Machine-learning estimates, not calculations

formula	system	method	binding energy evaluated at mid-gap [eV]
monoclinic HfO2	Mo_Hf-W_Hf complex	estimated HSE06	-0.01